Estimates from a network trained on simulations for known or invented materials (not first-principles results).

Calculations on MgZr2Sn6 intermetallic [P6/mmm] with ML-DFT-r2SCAN yield a reflectance (550 nm) of 61 %. With ML-DFT-r2SCAN, we obtain for Sc4Ti3 intermetallic [I4/mmm] a reflectance (550 nm) of 49 %. Calculations on the barium bismuth nitride Ba2BiN [I-42d] with ML-r2SCAN+rVV10 yield a reflectance (550 nm) of 29 %. Calculations on ordered RhSn0.5Si0.5 [I-4] with ML-DFT-r2SCAN yield a reflectance (550 nm) of 50 %. Calculations on Pd6Mo [R-3] with ML-DFT-r2SCAN yield a reflectance (550 nm) of 70 %. With ML-DFT-r2SCAN, we obtain for Ge2Cu5Zn [Pbam] a reflectance (550 nm) of 68 %. With ML-DFT-r2SCAN, we obtain for Ta6NbBi [Pmm2] a reflectance (550 nm) of 55 %. With ML-DFT-r2SCAN, we obtain for TaPt9In2 intermetallic [P4/mmm] a reflectance (550 nm) of 62 %.